Output of a DFT surrogate (not simulated directly)

When the (110) surface of Fr2AlF5 (P4/mmm) (from the bulk band edges) is calculated with ML-r2SCAN meta-GGA, the VBM depth below vacuum is 6.15 eV.
When a (105)-oriented Ba2Mg3As2O2 surface (I4/mmm) (from the bulk band edges) is calculated with ML-r2SCAN meta-GGA, the VBM depth below vacuum is 3.49 eV.
When the (11-20) surface of CrCsVF6 (P312) (from the bulk band edges) is calculated with ML-HSE06 hybrid DFT, the VBM depth below vacuum is 4.92 eV.
When the (001) surface of BaSi2O5 (Pccn) (from the bulk band edges) is calculated with ML-r2SCAN+rVV10, the VBM depth below vacuum is 5.73 eV.
We ran ML-r2SCAN meta-GGA on the (20-1) surface of Mg8MnIn7F40 (C2) (from the bulk band edges) and found that its VBM depth below vacuum is 8.11 eV.
We ran ML-HSE06 hybrid DFT on the (110) surface of La2NICl2 (C2/m) (from the bulk band edges) and found that its VBM depth below vacuum is 6.17 eV.
We ran ML-HSE06 hybrid DFT on a (010)-oriented BaLa2Mn3N6 surface (C2) (from the bulk band edges) and found that its VBM depth below vacuum is 3.38 eV.
When a (001)-oriented La2PbO4 surface (P42/ncm) (from the bulk band edges) is calculated with ML-r2SCAN+U, the VBM depth below vacuum is 4.46 eV.
When a (01-12)-oriented MnZn2N2 surface (P-3m1) (from the bulk band edges) is calculated with ML-r2SCAN meta-GGA, the VBM depth below vacuum is 3.83 eV.
When a (110)-oriented Li5InO4 surface (Pmmn) (from the bulk band edges) is calculated with ML-HSE06 hybrid DFT, the VBM depth below vacuum is 6.10 eV.
When a (011)-oriented K2NaGaP2 surface (Ibam) (from the bulk band edges) is calculated with ML-r2SCAN+rVV10, the VBM depth below vacuum is 3.75 eV.
We ran ML-r2SCAN meta-GGA on the (010) surface of ZnSnF6 (P-1) (from the bulk band edges) and found that its VBM depth below vacuum is 10.34 eV.